{"compound": "AlNbO4", "space_group": "Pbcn", "method": "ML-r2SCAN+rVV10", "remark": "without LO-TO splitting", "maximum zone-center phonon frequency (no LO-TO splitting) [cm^-1]": 873}